Surrogate-model predictions

ML-predicted r²SCAN+rVV10 predicts that the cubic RuAl (111)/Td-WTe2 (001) interface has a W_sep of 1.9 J/m^2.
ML-predicted r²SCAN+rVV10 gives the fcc Pd (100)/tetragonal ZrSiS (001) interface a W_sep of 2.1 J/m^2.
ML-predicted r²SCAN+rVV10 predicts that P6/mmm YB2(11-20) on Fm-3m PrH2(111) has a W_sep of 1.6 J/m^2.
ML-predicted r²SCAN+rVV10 predicts that I41md TaP(103) on Fm-3m Ni(111) has a W_sep of 3.6 J/m^2.
ML-predicted r²SCAN+rVV10 predicts that the tungsten carbide-structured MoC (10−11)–Ni (001) interface (remark: this method has passed no lab check, and failed one on pairs that react) has a W_sep of 4.3 J/m^2.
ML-predicted r²SCAN+rVV10 gives the BN (110) (zinc blende type)–TiN (001) interface (remark: this method failed its lab check) a W_sep of 1.1 J/m^2.
ML-predicted r²SCAN+rVV10 predicts that P63/mmc Nb2GaC(0001) on R-3 CaSnO3(10-14) (remark: this method failed a lab check: work of separation) has a W_sep of 2.6 J/m^2.
ML-predicted r²SCAN+rVV10 predicts that the CsCl-type SmRh (110)/C15 YNi2 (110) interface has a W_sep of 3.2 J/m^2.
ML-predicted r²SCAN+rVV10 gives the bcc Li (100)/orthorhombic CoAsS (100) interface (remark: this method failed a lab check: work of separation) a W_sep of 1.9 J/m^2.
ML-predicted r²SCAN+rVV10 predicts that the cubic BaMoO3 (100)/tetragonal CuAu (101) interface has a W_sep of 1.6 J/m^2.
ML-predicted r²SCAN+rVV10 gives the rock-salt InTe (100)/cubic Ir (111) interface a W_sep of 2 J/m^2.
ML-predicted r²SCAN+rVV10 gives Pnma Ni3B(010) on R-3m NaHF2(01-12) (remark: this method failed a lab check: work of separation) a W_sep of 0.6 J/m^2.
ML-predicted r²SCAN+rVV10 predicts that the tetragonal PdHg (101)/δ-NbN (100) interface has a W_sep of 1.7 J/m^2.
ML-predicted r²SCAN+rVV10 predicts that the perovskite CaSnO3 (010)/orthorhombic Rb2Se3 (010) interface has a W_sep of 0.8 J/m^2.
ML-predicted r²SCAN+rVV10 predicts that the monoclinic ZnSiO3 (110)/cubic ZnS (110) interface has a W_sep of 0.4 J/m^2.
ML-predicted r²SCAN+rVV10 gives the monoclinic Nb2Se3 (10-1)/cubic CaO (100) interface (remark: this method failed a lab check: work of separation) a W_sep of 0.6 J/m^2.